Estimated by a model fitted to DFT

{"formula": "tetragonal ZrO2(100)/tetragonal NiSi3P4(100)", "xc": "ML-r2SCAN+rVV10", "work of separation [J m⁻²]": 0.71}
{"formula": "Fm-3m Ag(100) on Pnma NiSi(111)", "xc": "ML-r2SCAN+rVV10", "work of separation [J m⁻²]": 2.35}
{"formula": "CsCl-type YbIn(100)/hexagonal WS2(0001)", "xc": "ML-r2SCAN+rVV10", "remark": "this method failed a lab check: work of separation", "work of separation [J m⁻²]": 1.35}
{"formula": "cubic SrHg(111)/tetragonal SnO2(101)", "xc": "ML-r2SCAN+rVV10", "remark": "this method failed a lab check: work of separation", "work of separation [J m⁻²]": 2.01}
{"formula": "zircon-type ZrSiO4(100)/orthorhombic Ca3SiO(110)", "xc": "ML-r2SCAN+rVV10", "work of separation [J m⁻²]": 1.12}
{"formula": "hexagonal Ti2GaC(0001)/rhombohedral Ba2BiSbO6(10-11)", "xc": "ML-r2SCAN+rVV10", "remark": "this method failed a lab check: work of separation", "work of separation [J m⁻²]": 4.24}
{"formula": "Pm-3m HfIr3(100) on F-43m GaAs(110)", "xc": "ML-r2SCAN+rVV10", "remark": "this method failed a lab check: work of separation", "work of separation [J m⁻²]": 3.38}
{"formula": "monoclinic TaSe3(001)/cubic NiAl(110)", "xc": "ML-r2SCAN+rVV10", "work of separation [J m⁻²]": 1.07}
{"formula": "L10 MnPt(001)/bcc W(110)", "xc": "ML-r2SCAN+rVV10", "work of separation [J m⁻²]": 4.81}
{"formula": "cubic RuAl(111)/hexagonal MoC(10-10)", "xc": "ML-r2SCAN+rVV10", "work of separation [J m⁻²]": 4.83}
{"formula": "hexagonal NbAu2(11-20)/cubic Ir(110)", "xc": "ML-r2SCAN+rVV10", "work of separation [J m⁻²]": 4.66}
{"formula": "wurtz-stannite AgCd2GaS4(100)/c-BN(110)", "xc": "ML-r2SCAN+rVV10", "work of separation [J m⁻²]": 0.41}
{"formula": "Sr(001) deposited on VN(001) (rock salt structure)", "xc": "ML-r2SCAN+rVV10", "remark": "this method has passed no lab check, and failed one on pairs that react", "work of separation [J m⁻²]": 1.22}
{"formula": "tetragonal Nb5Si3(110)/rock-salt LaBi(100)", "xc": "ML-r2SCAN+rVV10", "work of separation [J m⁻²]": 1.95}
{"formula": "Co(0001) on Nb-ended NbB2(0001) (aluminium diboride structure)", "xc": "ML-r2SCAN+rVV10", "remark": "this method has passed no lab check, and failed one on pairs that react", "work of separation [J m⁻²]": 5.26}
{"formula": "Na(110) deposited on PdSi(011) (MnP structure)", "xc": "ML-r2SCAN+rVV10", "remark": "this method has passed no lab check, and failed one on pairs that react", "work of separation [J m⁻²]": 1.57}